Estimated by a model fitted to DFT

Fe(i) diffusion in ordered Hf0.5Zr0.5O2 (Pc, No. 7) (ordered ferroelectric, q=+2) was studied in ML-estimated r2SCAN, where its migration barrier equals 2.08 eV. Within surrogate HSE06, Be(i) diffusion in YOF (R-3m, No. 166) (rhombohedral, q=+2) is found to have a migration barrier of 0.98 eV.